Estimates for ideal, clean interfaces

Task: estimate the ML-estimated r²SCAN+rVV10 result for TiTc (100) covered by Ta2B (101).
Answer: work of separation W_sep 5.55 J/m^2

Task: estimate the ML-estimated r²SCAN+rVV10 result for I4/mcm Ir3Si(001) on R-3m BaTiF6(10-10) (remark: this method failed a lab check: work of separation).
Answer: work of separation W_sep 0.39 J/m^2

Q: What does ML-estimated r²SCAN+rVV10 give for Cu (001) deposited on HfN (110) (remark: this method has passed no lab check, and failed one on pairs that react)?
A: The work of separation W_sep is 3.02 J/m^2.

Task: estimate the ML-estimated r²SCAN+rVV10 result for IrAs3 (110) covered by TbZn (110) (remark: this method failed a lab check: work of separation).
Answer: work of separation W_sep 2.88 J/m^2

Q: What does ML-estimated r²SCAN+rVV10 give for Fm-3m LaSb(100) on C2/c GdNbO4(110) (remark: this method failed a lab check: work of separation)?
A: The work of separation W_sep is 0.93 J/m^2.

Q: What does ML-estimated r²SCAN+rVV10 give for TiRu (110) covered by Cu (111)?
A: The work of separation W_sep is 3.81 J/m^2.

Q: What does ML-estimated r²SCAN+rVV10 give for Ag (110) covered by Cu3Al (100)?
A: The work of separation W_sep is 2.3 J/m^2.

Task: estimate the ML-estimated r²SCAN+rVV10 result for ZnF2 (100) covered by ScGe2 (001) (remark: this method failed a lab check: work of separation).
Answer: work of separation W_sep 1.41 J/m^2

Q: What does ML-estimated r²SCAN+rVV10 give for AlN (11-20) covered by B13C2 (0001) (remark: this method failed a lab check: work of separation)?
A: The work of separation W_sep is 3.36 J/m^2.

Task: estimate the ML-estimated r²SCAN+rVV10 result for P-4m2 AlGaAs2(001) [zincblende (100)] on P42/nmc ZrO2(001).
Answer: work of separation W_sep 0.49 J/m^2

Q: What does ML-estimated r²SCAN+rVV10 give for Ti4O5 (101) covered by SiTe2 (0001)?
A: The work of separation W_sep is 2.76 J/m^2.

Q: What does ML-estimated r²SCAN+rVV10 give for VH2 (111) covered by Au (111)?
A: The work of separation W_sep is 2.4 J/m^2.